A fitted model's guesses (not first-principles results).

ML-r²SCAN+rVV10 run on Sr2MnS3 (Pnma), at 300 K finished: percentage of the inverse lifetime of heat-carrying phonons due to four-phonon collisions = 6.8
ML-r2SCAN meta-GGA run on tetragonal PrBi2O4Br (P4/mmm, #123), absolute temperature 300 K finished: percentage of the inverse lifetime of heat-carrying phonons due to four-phonon collisions = 12.4
ML-r2SCAN meta-GGA run on SrAgSbS4 (Fd-3m), at 300 K finished: percentage of the inverse lifetime of heat-carrying phonons due to four-phonon collisions = 13.7
ML-r²SCAN+U run on trigonal ScBiO3 (P-3, #147), absolute temperature 300 K finished: percentage of the inverse lifetime of heat-carrying phonons due to four-phonon collisions = 7.9